Al2GeBr8 in C2/m | ML-r2SCAN+rVV10 | estimated minimum direct band gap: 3.60 eV
Bi2Tl4S5 in Pnma | ML-r2SCAN+rVV10 | estimated minimum direct band gap: 1.20 eV
KInO in C2/m | ML-r2SCAN+rVV10 | estimated minimum direct band gap: 1.53 eV
Fe4Rb2K6Si3P8 in Cm | ML-HSE06 | estimated minimum direct band gap: 1.34 eV
zinc dichloride (ZnCl2) in Ibam | ML-r2SCAN | estimated minimum direct band gap: 5.02 eV
ZrAlMnO5 in Pbam | ML-r2SCAN+U | estimated minimum direct band gap: 1.70 eV
Ca(NH2)2 in I41/amd | ML-GW (G0W0@r2SCAN) | estimated minimum direct band gap: 5.45 eV
C10H16Ag2I4Pd4 in P-1 | ML-HSE06 | estimated minimum direct band gap: 2.54 eV
SrSiSbAs in Pnnm | ML-HSE06+D3 | estimated minimum direct band gap: 0.70 eV
RaSbSOF11 in P-1 | ML-r2SCAN+rVV10 | estimated minimum direct band gap: 5.08 eV
Mg2SiO4S in P-4 | ML-r2SCAN | estimated minimum direct band gap: 3.55 eV
HgAuBr3 in Cm | ML-HSE06 | estimated minimum direct band gap: 2.48 eV
GeSn2S2 in P2_1 | ML-r2SCAN | estimated minimum direct band gap: 0.90 eV
Ba2Ti7O16 in R-3 | ML-r2SCAN | estimated minimum direct band gap: 3.00 eV
ScRbS2 in R-3m | ML-HSE06 | estimated minimum direct band gap: 3.61 eV
AmFeCl6 in P-31c | ML-HSE06 | estimated minimum direct band gap: 2.21 eV
CuGaS2O8 in C2/m | ML-HSE06 | estimated minimum direct band gap: 3.70 eV
C13H13AgN2O2S in P-1 | ML-r2SCAN+rVV10 | estimated minimum direct band gap: 2.78 eV
GaSr3As3 in Pnma | ML-HSE06 | estimated minimum direct band gap: 1.04 eV
BiCoRbCs in P-3m1 | ML-r2SCAN+rVV10 | estimated minimum direct band gap: 0.65 eV
NpNaF6 in Fm-3m | ML-HSE06 | estimated minimum direct band gap: 3.65 eV
ordered Mg0.5Cd0.5Te in R3m | ML-HSE06+D3 | estimated minimum direct band gap: 2.25 eV
Te3Pt3IBr3Cl2 in Imm2 | ML-HSE06 | estimated minimum direct band gap: 1.13 eV
InTe2O4Br in P4/mmm | ML-r2SCAN | estimated minimum direct band gap: 1.98 eV